Estimated by a model fitted to DFT

Q: What does estimated HSE06 give for a complex of Mn in place of one Al atom and an extra, interstitial Cl atom in α-Al2O3 (remark: shallow levels aren't counted)?
A: The E_C − ε(0/-1) is 4.2 eV.

Task: estimate the ML-HSE06 result for Y on the Hf site beside Ta in place of one Hf atom in hafnon, HfSiO4 (remark: shallow levels aren't counted).
Answer: distance of the -2/-4 level below the conduction band 0.35 eV

Q: What does estimated HSE06 give for Ga occupying one N site with Si at a site normally held by N as its nearest neighbour in bulk hexagonal BN (remark: shallow levels aren't counted)?
A: The transition level below conduction band (+2/+1) is 4.39 eV.

Q: What does ML-estimated HSE06 give for a F_C substitution beside a Ca_C substitution in 4H-SiC (P63mc) (remark: shallow levels aren't counted)?
A: The depth of the +3/+2 level below the CBM is 2.64 eV.

Task: estimate the ML-predicted HSE06 result for the C_Ce substitutional defect and Ta substituting for Ce on neighbouring sites in ceria (CeO2) (remark: shallow levels aren't counted).
Answer: charge transition level (+2/+1) below the conduction band minimum 2.76 eV

Q: What does ML-predicted HSE06 give for a complex of an extra, interstitial chromium atom and a chromium interstitial in c-Si (remark: shallow levels aren't counted)?
A: The +1/0 transition level relative to the CBM (downward) is 0.15 eV.

Q: What does surrogate HSE06 give for a H atom at an interstitial site beside a Cd_Si substitution in α-quartz SiO2 (remark: shallow levels aren't counted)?
A: The energy of the -1/-3 transition below the conduction band bottom is 0.36 eV.

Task: estimate the ML-HSE06 result for a Cl_O substitution next to a phosphorus atom occupying a zirconium site in monoclinic ZrO2 (remark: shallow levels aren't counted).
Answer: transition level below conduction band (0/-2) 0.65 eV

Task: estimate the ML-predicted HSE06 result for an extra F atom between lattice sites directly beside O at a site normally held by C in C (Fd-3m) (remark: shallow levels aren't counted).
Answer: distance of the -1/-2 level below the conduction band 0.06 eV

Task: estimate the estimated HSE06 result for the Fe_Zn-Li_Zn complex in crystalline InGaZnO4, with Ga and Zn ordered in rows (remark: shallow levels aren't counted).
Answer: E_C − ε(0/-1) 0.36 eV

Task: estimate the surrogate HSE06 result for C on N's site next to W on Al's site in wurtzite AlN (P63mc) (remark: shallow levels aren't counted).
Answer: E_C − ε(+2/+1) 3.47 eV

Q: What does surrogate HSE06 give for interstitial C beside an Ag_Sn substitution in rutile SnO2 (remark: shallow levels aren't counted)?
A: The +2/+1 level below the conduction band minimum is 1.47 eV.

Q: What does ML-predicted HSE06 give for the V_Ti-V_Ti pair in rutile TiO2 (remark: shallow levels aren't counted)?
A: The energy of the -4/-8 transition below the conduction band bottom is 1.98 eV.

Q: What does surrogate HSE06 give for Y in place of one Mo atom beside a F atom occupying a S site in molybdenite (MoS2) (P63/mmc) (remark: shallow levels aren't counted)?
A: The energy of the -1/-2 transition below the conduction band bottom is 0.3 eV.

Task: estimate the estimated HSE06 result for Na on In's site next to interstitial O in cubic InP (F-43m) (remark: shallow levels aren't counted).
Answer: energy of the -1/-2 transition below the conduction band bottom 0.79 eV

Task: estimate the estimated HSE06 result for P on the Ge site next to an extra, interstitial Cu atom in diamond-cubic Ge (remark: shallow levels aren't counted).
Answer: transition level below conduction band (+2/0) 0.22 eV